| compound | symmetry | system | method | remark | result |
|---|---|---|---|---|---|
| HgScBi2S6 | P-31c | - | ML-HSE06 hybrid DFT | - | ΔEf -0.62 eV atom⁻¹ |
| amorphous Ti0.8Si0.2O1.71P0.19 on GaN | - | - | ML-r2SCAN with hybrid band edges | a learned potential made the glass; this method failed a lab check | conduction band offset (insulator relative to the semiconductor) 1.30 eV |
| Li2PbHfF8 | #82 | - | ML-r2SCAN meta-GGA | - | bulk modulus B0 76 GPa |
| Cmcm Hf3AlN(001) on P-3m1 MgBr2(0001), fit 2 | - | - | ML-r2SCAN+rVV10 with HSE06 band edges | this method failed a lab check | Schottky barrier to the conduction band 0.63 eV |
| Ca0.5Pb0.5Hf0.5Ti0.5O3/Sr0.5Ca0.5ZrO3, coherently strained to (001)-oriented BiSc0.5In0.5O3 | - | - | an ML model of a dielectric-dependent hybrid with spin–orbit coupling | this method failed a lab check | conduction-band edge of the second layer above that of the first layer 1.16 eV |
| BPSeS2 | P-1 | (001) surface | ML-r2SCAN+rVV10 | - | valence band maximum below the vacuum level 6.06 eV |
| CuRh3Te2S3 | P212121 | neutral Te vacancy, Te-rich | ML-r2SCAN+rVV10 | - | E_f 2.81 eV |
| Ni (001)/Al-ended Nb2AlC (0001) (211 MAX structure) | - | - | ML-r2SCAN+rVV10 | this method failed a lab check | W_sep 4.70 J/m2 |
| (711) YPt5Ni surface | #12 | - | ML-r2SCAN meta-GGA | - | work function 4.71 eV |
| Mn3CoNi2Te3Se3 | #139 | - | ML-HSE06 hybrid DFT | - | estimated band gap Eg 0.00 eV |
| amorphous La37Hf36Zr15Si12 oxide | - | - | ML-r2SCAN+rVV10 | a learned potential made the glass | density 6.82 g/cc |
| Ba2MnFeO5 | #11 | at 300 K | ML-r2SCAN+U | - | lattice thermal conductivity κ_pure of isotopically pure material 2.81 W/(m K) |